Machine-learning estimates, not calculations

Task: estimate the ML-estimated r²SCAN+rVV10 result for P63/mmc WS2(0001) on I4/mcm TlInTe2(100).
Answer: work of separation 0.2 J/m²

Q: What does ML-estimated r²SCAN+rVV10 give for the W2C(010)/YMg(110) interface?
A: The work of separation is 3.79 J/m².

Q: What does ML-estimated r²SCAN+rVV10 give for the InN(0001)A/KYS2(0001) interface?
A: The work of separation is 0.35 J/m².

Q: What does ML-estimated r²SCAN+rVV10 give for the Ti3Se4(10-10)/Bi4Si3O12(100) interface (remark: this method failed a lab check: work of separation)?
A: The work of separation is 1.6 J/m².